Surrogate-model predictions

According to ML-HSE06, Re_Hf–Cᵢ in monoclinic hafnium oxide [P2₁/c, monoclinic] has a binding energy (positive if they attract) (Re_Hf(+1) + C_i(+2) → Re_Hf–C_i(+3)) of 0.29 eV.
According to estimated HSE06, As_Te–Hf_Cd in CdTe (cadmium telluride) has a binding energy (positive if they attract) (Fermi level at the valence band's top) of 0.5 eV.
According to ML-estimated HSE06, B on Zn's site next to interstitial H in wurtzite ZnO [P63mc] has a binding energy (positive if they attract) (B_Zn(+1) + H_i(+1) + 2 e⁻ → B_Zn–H_i(0)) of 0.08 eV.
According to ML-HSE06, In_Zr–Sc_Zr in monoclinic zirconia [P2₁/c, monoclinic] has a binding energy (positive if they attract) (In_Zr(0) + Sc_Zr(0) → In_Zr–Sc_Zr(0)) of 1.02 eV.
At the ML-HSE06 level, Hf_Ga–Clᵢ in GaN (gallium nitride) shows a binding energy (positive if they attract) (Fermi level at the valence band's top) of -0.13 eV.
According to surrogate HSE06, Cd_Al–Ga_Al in AlN (aluminum nitride) has a binding energy (positive if they attract) (Cd_Al(+1) + Ga_Al(0) → Cd_Al–Ga_Al(+1)) of 0.04 eV.
According to surrogate HSE06, Ge_Mg–N_O in MgO (magnesium oxide) has a binding energy (positive if they attract) (Ge_Mg(+2) + N_O(0) → Ge_Mg–N_O(+2)) of 0.6 eV.
At the ML-HSE06 level, Mo_B–Si_N in c-boron nitride shows a binding energy (positive if they attract) (between neutral defects) of 3.66 eV.
According to ML-estimated HSE06, In_Al–In_La in rhombohedral lanthanum aluminate [R3̄c, rhombohedral] has a binding energy (positive if they attract) (between neutral defects) of 0.18 eV.
According to surrogate HSE06, As on Si's site next to Pd on Si's site in diamond cubic Si [Fd-3m] has a binding energy (positive if they attract) (between neutral defects) of 1.06 eV.
At the estimated HSE06 level, Zn on Ga's site next to interstitial F in β-Ga2O3 [C2/m] shows a binding energy (positive if they attract) (Zn_Ga(+1) + F_i(0) → Zn_Ga–F_i(+1)) of 0.51 eV.
According to ML-predicted HSE06, Hf_Si–Li_Zr in zircon-type ZrSiO₄ has a binding energy (positive if they attract) (Hf_Si(0) + Li_Zr(+2) → Hf_Si–Li_Zr(+2)) of 0.78 eV.
At the ML-HSE06 level, C_O–K_Si in alpha-quartz silica shows a binding energy (positive if they attract) (Fermi level at mid-gap) of 3.99 eV.
According to estimated HSE06, B_Sn–Nᵢ in tetragonal tin monoxide has a binding energy (positive if they attract) (Fermi level at mid-gap) of 1.35 eV.
At the estimated HSE06 level, Va_O–Nᵢ in monoclinic HfZrO₄ (HZO) [Pc, monoclinic] (modeled as an ordered alloy) shows a binding energy (positive if they attract) (v_O(0) + N_i(-1) → v_O–N_i(-1)) of 1.17 eV.
According to estimated HSE06, Al_Ga–Be_Ga in GaAs (gallium arsenide) has a binding energy (positive if they attract) (between neutral defects) of -0.02 eV.
At the surrogate HSE06 level, N_Se–Si_Se in 2H-tungsten diselenide shows a binding energy (positive if they attract) (Fermi level at mid-gap) of 0.27 eV.
According to surrogate HSE06, As_O–Se_O in sapphire (alumina) has a binding energy (positive if they attract) (As_O(+3) + Se_O(+2) → As_O–Se_O(+5)) of 0.05 eV.
According to ML-estimated HSE06, In on Si's site next to interstitial Li in 4H-SiC [P63mc] has a binding energy (positive if they attract) (between neutral defects) of 3.56 eV.
At the ML-estimated HSE06 level, Hf on In's site next to a vacancy of O in bixbyite In2O3 [Ia-3] shows a binding energy (positive if they attract) (Hf_In(+1) + v_O(+2) → Hf_In–v_O(+3)) of -0.94 eV.
According to surrogate HSE06, B_Mo–Va_Mo in 2H-molybdenum disulfide has a binding energy (positive if they attract) (B_Mo(-1) + v_Mo(-1) → B_Mo–v_Mo(-2)) of 0.94 eV.
According to surrogate HSE06, Fe_Ga–Sn_Ga in monoclinic InGaZnO₄ (IGZO) [P2/m, monoclinic] (modeled as an ordered alloy) has a binding energy (positive if they attract) (Fe_Ga(+1) + Sn_Ga(+1) → Fe_Ga–Sn_Ga(+2)) of -0.24 eV.
According to surrogate HSE06, Si_N–Zn_Si in β-silicon nitride has a binding energy (positive if they attract) (Si_N(+2) + Zn_Si(0) + h⁺ → Si_N–Zn_Si(+3)) of 7.02 eV.
At the estimated HSE06 level, Se_Te–W_Zn in ZnTe (zinc telluride) shows a binding energy (positive if they attract) (Se_Te(0) + W_Zn(-1) → Se_Te–W_Zn(-1)) of 0.28 eV.
At the ML-predicted HSE06 level, a boron dopant on a germanium site complexed with a vanadium dopant on a germanium site in zinc-blende SiGe (modeled as an ordered alloy) shows a binding energy (positive if they attract) (between neutral defects) of 1.28 eV.
According to surrogate HSE06, Ni_Ge–Clᵢ in α-quartz germanium dioxide [P3₁21, trigonal] has a binding energy (positive if they attract) (Ni_Ge(-2) + Cl_i(+1) → Ni_Ge–Cl_i(-1)) of 3.03 eV.
According to ML-estimated HSE06, In on Ge's site next to Te on Ge's site in diamond-cubic Ge [Fd-3m] has a binding energy (positive if they attract) (between neutral defects) of 1.63 eV.
At the estimated HSE06 level, Mg_Sn–Si_O in rutile tin dioxide [P4₂/mnm, tetragonal] shows a binding energy (positive if they attract) (Mg_Sn(-2) + Si_O(+2) → Mg_Sn–Si_O(0)) of 2.82 eV.
According to ML-predicted HSE06, Hf_Ga–Si_Ga in GaP (gallium phosphide) has a binding energy (positive if they attract) (between neutral defects) of -0.21 eV.
According to estimated HSE06, Si_O–Crᵢ in ceria (CeO₂) [Fm3̄m, cubic] has a binding energy (positive if they attract) (Si_O(+1) + Cr_i(+2) → Si_O–Cr_i(+3)) of 1.15 eV.